At the ML-DFT (r2SCAN) level, a neutral missing iron atom in tetragonal FeMnB2 [I4_1md] (μ_Fe at the Fe-rich limit) shows an energy of formation of 2.2 eV.
According to ML-r2SCAN+rVV10, a (110) slab of orthorhombic Ni3P4H4W2 [Cmmm] has a surface formation energy of 0.8 J m-2.
According to ML-hybrid DFT (HSE06), orthorhombic CrAlSr2O5 [Ima2] has an electronic part of the relative permittivity (εel) of 3.6.
At the ML-DFT (r2SCAN) level, a (100) slab of orthorhombic AlCoFe2 [Pmma] shows a surface formation energy of 2.2 J m-2.
At the ML-r2SCAN+rVV10 with HSE06 band edges level, a ZrO2(111) (Fm-3m)/AlSb(110) (F-43m) junction shows a valence band lineup (ZrO2 measured from AlSb) of -3.7 eV.
At the ML-r2SCAN+rVV10 with HSE06 band edges level, a Li2S(110) (Fm-3m)/Ba4Ta2O9(0001) (P6_3/m) junction shows a valence band lineup (Li2S measured from Ba4Ta2O9) of 0.8 eV.
According to ML-DFT (r2SCAN), orthorhombic Y4Si5Ni4 [Cmmm] has a heat of formation of -0.8 eV per atom.
According to an ML model of a learned potential, amorphous Si0.63Ta0.19La0.18Ox has a mass per unit volume of 4.0 g/cm^3.
According to ML-r2SCAN+rVV10, Te2O5(001) (P2_1)/Ba2BiSbO6(11-20) (R-3) (remark: this method failed a lab check) has a W_sep of 1.1 J m-2.
According to ML-r2SCAN+rVV10, the (0001) surface of Cs2Na5PaAl10S21 [R-3m] has an E_vac − E_VBM of 3.8 eV.
At the ML-DFT (r2SCAN) level, monoclinic Cs7SbTe2 [P2_1/m] shows a static relative permittivity of 11.
At the ML-DFT (r2SCAN) level, amorphous Sr37Al37Si17Mg9 oxynitride with 34% N (remark: a learned potential made the glass) shows a formation energy per atom of -2.4 eV per atom.
According to ML-r2SCAN+rVV10, amorphous B0.412C0.125N0.462:H (20 at.% H, ρ = 1.921 g/cm³) (remark: a learned potential made the glass) has an elastic modulus of 126 GPa.
At the ML-r2SCAN+rVV10 with HSE06 band edges level, Pm-3n V3Ge(100) on R3m Sb2TeSe2(0001) (remark: this method failed a lab check) shows an electron injection barrier of 0.0 eV.
According to ML-r2SCAN+rVV10, a dilute Ba impurity in rhombohedral Sb [R-3m] has a solution enthalpy referenced to the pure solute element of -1.1 eV.
At the ML-r2SCAN with HSE06 band edges level, a nitrogen dopant on a phosphorus site in triclinic RuSi4P4 [P1] (at the defect's most favorable μ limit) (remark: further charges may be stable) shows a formation energy ΔEf with the Fermi level at the center of the bandgap of 2.0 eV.